Estimates for ideal, clean interfaces

PdCoO2(01-12) covered by Mo3B2(201) | estimated r2SCAN+rVV10 | interface separation energy 3.16 J m-2
YVO4(100) covered by InSe(0001) (P63/mmc) | estimated r2SCAN+rVV10 | interface separation energy 0.29 J m-2
Si3Ge(112) [diamond structure (110)] covered by cubic La(100) | estimated r2SCAN+rVV10 (remark: this method failed a lab check: work of separation) | interface separation energy 2.8 J m-2
LaTe(100) covered by MoP(10-10) | estimated r2SCAN+rVV10 | interface separation energy 2.5 J m-2
ZnPtF6(01-12) covered by CoSi2(110) | estimated r2SCAN+rVV10 (remark: this method failed a lab check: work of separation) | interface separation energy 1.47 J m-2
YSF(0001) covered by SrMg(100) | estimated r2SCAN+rVV10 (remark: this method failed a lab check: work of separation) | interface separation energy 1.25 J m-2
InS(010) covered by VB2(10-12) | estimated r2SCAN+rVV10 (remark: this method failed a lab check: work of separation) | interface separation energy 2.62 J m-2
Os(0001) covered by La10Si8O3(10-10) | estimated r2SCAN+rVV10 | interface separation energy 3.49 J m-2